Approximate values from a learned model for known or invented materials (not simulated directly)

Within ML-DFT (r2SCAN), KBiW2O8 (I-4) is found to have a largest longitudinal d of 9 pC/N. Sr2Ba6Pt (Fm-3m) was studied in ML-DFT (r2SCAN), where its Young's modulus equals 15 GPa. Within ML-DFT (r2SCAN), CaLu4Se5 (R-3m) is found to have a Young's modulus of 101 GPa. Within ML-DFT (r2SCAN), YSc2Pt4 (Immm) is found to have a cohesive energy of 6.2 eV/atom. MgCl2 (Pnnm) was studied in ML-r²SCAN and r²SCAN+rVV10, where its reflectance below the gap equals 0.064. Hg6H12CuN2O8 (Fdd2) was studied in ML-r²SCAN+rVV10 shifted to the HSE06 gap, where its onset of direct absorption at 10 per μm equals 3.6 eV. NaSbSr2Cl8 (C2/m) was studied in ML-r²SCAN+rVV10, where its electron mass (along c) equals 1.6 m_e. Within ML-DFT (r2SCAN), Ag8Si2Zn (C2/m) is found to have a highest plasma frequency of 6.1 eV. TlAcMo2O8 (P4/nnc) was studied in ML-DFT (r2SCAN), where its estimated least direct gap equals 3.9 eV. Within ML-DFT (r2SCAN), La3BaZr3 (Cmmm) is found to have a unscreened plasma energy of free electrons of 2.6 eV. EuTe7In2Si2 (C2/m) was studied in ML-DFT (r2SCAN), where its daylight through a 10 nm film equals 56 %. Within ML-DFT (r2SCAN), Er2Ti2O7 (Fd-3m) is found to have a vibrational free energy (298 K) of 30 meV/atom. Ca2PtReO6 (C2/m) was studied in ML-hybrid DFT (HSE06), where its electronic polarisability equals 19 Å³ per formula unit. Within ML-r²SCAN+rVV10, SrBrBi (I4/mmm) is found to have a formation energy with spin-orbit coupling of -1.5 eV/atom. CdZn5(PO4)6 (P1) was studied in ML-r²SCAN+U shifted to the HSE06 gap, where its birefringence at 589 nm equals 0.07. the KTbS2 (10-11) surface (R-3m) was studied in ML-r²SCAN+rVV10, where its filled surface states above valence top equals 0.16 eV. AuSi (P6/mmm) was studied in ML-DFT (r2SCAN), where its states at Fermi level equals 0.23 per eV per atom. TiSb (Pmmn) was studied in ML-DFT (r2SCAN), where its transverse sound speed equals 2.7 km/s. Within ML-r²SCAN+rVV10, Se3S2 (P21/c) is found to have a vibrational free energy (200 K) of 0 meV/atom. Within ML-r²SCAN+rVV10, a neutral missing oxygen atom in Sb2W2O11 (R-3m) (O-rich growth conditions) is found to have a unrelaxed formation energy of 4.0 eV. Within ML-DFT (r2SCAN), BaLaGeN3 (P-62c) is found to have a bulk over shear modulus of 2.3. Ag5Zn5Ga2 (C2/m) was studied in ML-DFT (r2SCAN), where its resistivity times mean free path along best axis equals 10 ×10⁻¹⁶ Ω m². Within ML-DFT (r2SCAN), K4Na2O3 (R3m) (calculated at 300 K) is found to have a heat capacity weighted anharmonic linewidth percent of frequency of 6.2. ZrCo5 (F-43m) was studied in ML-DFT (r2SCAN), where its vibrational free energy (50 K) equals 34 meV/atom.